compound & symmetry & functional & compression modulus [GPa] \\
\hline
KNaSn$_{2}$I$_{6}$ & R3, no. 146 & ML-r2SCAN+rVV10 & 13.3 \\
Sr$_{3}$Ir$_{4}$B$_{4}$ & I$\bar{4}$3m, no. 217 & ML-r²SCAN & 143 \\